Surrogate-model predictions

compound; system; theory; remark; result
baddeleyite-type HfO2; nearest-neighbour pair of In on the Hf sublattice and one Nb atom in place of a host Hf atom; estimated HSE06; shallow levels aren't counted; depth of the 0/-1 level below the CBM 1.67 eV
hexagonal La2O3; first-neighbour pair formed by a single O interstitial and Ga at a site normally held by La; ML-HSE06; shallow levels aren't counted; +2/0 transition level relative to the CBM (downward) 4.35 eV